# Neural-network predictions for materials that may not exist (not first-principles results)

When CaN (C2/m) is calculated with ML-r²SCAN, the shear modulus μ is 35.4 GPa.
We ran ML-r²SCAN+rVV10 on HfK₂Cl₆ (Fm3̄m, no. 225) and found that its shear modulus μ is 9.5 GPa.
When Zn₂B₄Te₅S₃ (P2₁, no. 4) is calculated with ML-r²SCAN+rVV10, the shear modulus μ is 36.6 GPa.
When InAgHf (Cmcm, no. 63) is calculated with ML-r²SCAN, the shear modulus μ is 44.6 GPa.
When InPbAgF₆ (P1̄, no. 2) is calculated with ML-r²SCAN, the shear modulus μ is 16.3 GPa.
We ran ML-r²SCAN on Al₂Ti₅C₂N (R3̄m, no. 166) and found that its shear modulus μ is 133 GPa.
We ran ML-r²SCAN on SnHgCs (P6̄2m, no. 189) and found that its shear modulus μ is 8.1 GPa.
When Mg2GaAl (C2/m) is calculated with ML-r²SCAN, the shear modulus μ is 27.5 GPa.
We ran ML-r²SCAN+rVV10 on NbTi₂ (P3̄m1, no. 164) and found that its shear modulus μ is 29.4 GPa.
When Sb₄SiTe₄ (Pbam, no. 55) is calculated with ML-r²SCAN+rVV10, the shear modulus μ is 12.6 GPa.
When Y₇Te₂Se₆ (I4/mmm, no. 139) is calculated with ML-r²SCAN, the shear modulus μ is 37.8 GPa.
We ran ML-r²SCAN on Ga₂Cu₆B (Fm3̄m, no. 225) and found that its shear modulus μ is 37.6 GPa.
When Li₂SbIrO₄ (Pm, no. 6) is calculated with ML-r²SCAN+rVV10, the shear modulus μ is 43.8 GPa.
When Mn8Ir7Si (I4/mmm) is calculated with ML-r²SCAN, the shear modulus μ is 117 GPa.
We ran ML-r²SCAN on MgSc17AgPt6Au6 (Pnnm) and found that its shear modulus μ is 36.9 GPa.
We ran ML-r²SCAN+U on IrNiSrO₆ (P312, no. 149) and found that its shear modulus μ is 46.5 GPa.
We ran ML-r²SCAN on Cd₇Cr₅K (Imm2, no. 44) and found that its shear modulus μ is 27.7 GPa.
When Ca₂Ga₆Fe₂GeIr₇ (C2/m, no. 12) is calculated with ML-r²SCAN, the shear modulus μ is 64 GPa.
We ran ML-r²SCAN+U on Sc₃La₅O₁₂ (P3, no. 143) and found that its shear modulus μ is 56 GPa.
We ran ML-r²SCAN on CaGe2O5 (Pbam) and found that its shear modulus μ is 89 GPa.
When AgNi₂MnEr₂ (Pmm2, no. 25) is calculated with ML-r²SCAN, the shear modulus μ is 34.4 GPa.
When Ni₄ZrAu₃ (Pmm2, no. 25) is calculated with ML-r²SCAN, the shear modulus μ is 49 GPa.
When V₃HfO₈ (Pca2₁, no. 29) is calculated with ML-r²SCAN+U, the shear modulus μ is 90 GPa.
When Zn5Sn3Bi2W5 (Cm) is calculated with ML-r²SCAN, the shear modulus μ is 50 GPa.